{"compound": "CdIn2SiAs4", "space_group": "I-42m", "system": "In on Cd's site", "method": "ML-r²SCAN with HSE06 band edges", "remark": "further charges may be stable", "(+/0) charge transition level above the VBM [eV]": 1.0}
{"compound": "triclinic Ag2Mo2O7", "system": "H interstitial defect (H_i)", "method": "ML-r²SCAN with HSE06 band edges", "remark": "further charges may be stable", "(+/0) charge transition level above the VBM [eV]": 2.3}
{"compound": "tetragonal ordered Ba0.5Sr0.5AgTeF", "space_group": "P4mm", "system": "Ti substitutional on Ag (TiAg)", "method": "ML-DD-RSH-CAM", "remark": "further charges may be stable", "(+/0) charge transition level above the VBM [eV]": 2.0}
{"compound": "rhombohedral Ba3(VO4)2", "space_group": "R-3m", "system": "La substitutional on Ba (La_Ba)", "method": "ML-HSE06 hybrid DFT", "remark": "further charges may be stable", "(+/0) charge transition level above the VBM [eV]": 4.3}
{"compound": "orthorhombic Sr3In2P4", "space_group": "Pnnm", "system": "Zn substitutional on In (ZnIn)", "method": "ML-HSE06 hybrid DFT", "remark": "further charges may be stable", "(+/0) charge transition level above the VBM [eV]": 0.0}
{"compound": "monoclinic IrP2", "space_group": "C2/c", "system": "Se substitutional on P (SeP)", "method": "ML-r²SCAN with HSE06 band edges", "remark": "further charges may be stable", "(+/0) charge transition level above the VBM [eV]": 1.1}
{"compound": "monoclinic YBSe3O12", "space_group": "C2/c", "system": "O self-interstitial (O_i)", "method": "ML-HSE06 hybrid DFT", "remark": "further charges may be stable", "(+/0) charge transition level above the VBM [eV]": 2.1}
{"compound": "trigonal Tl2TeO6", "space_group": "P321", "system": "Cl substitutional on O (ClO)", "method": "ML-HSE06 hybrid DFT", "remark": "further charges may be stable", "(+/0) charge transition level above the VBM [eV]": 1.5}
{"compound": "CdIn3PI2O13", "space_group": "R3m", "system": "interstitial O", "method": "ML-r²SCAN with HSE06 band edges", "remark": "further charges may be stable", "(+/0) charge transition level above the VBM [eV]": 1.2}
{"compound": "monoclinic Sr2V2O7", "space_group": "C2/m", "system": "Li interstitial defect (Li_i)", "method": "ML-r²SCAN with HSE06 band edges", "remark": "further charges may be stable", "(+/0) charge transition level above the VBM [eV]": 3.8}
{"compound": "cubic Si31C", "space_group": "I-43m", "system": "O substitutional on C (OC)", "method": "ML-HSE06 hybrid DFT", "remark": "further charges may be stable", "(+/0) charge transition level above the VBM [eV]": 0.5}
{"compound": "orthorhombic CaHfS3", "space_group": "Pnma", "system": "Pm substitutional on Ca (PmCa)", "method": "ML-r²SCAN with HSE06 band edges", "remark": "further charges may be stable; 4f levels left out", "(+/0) charge transition level above the VBM [eV]": 2.3}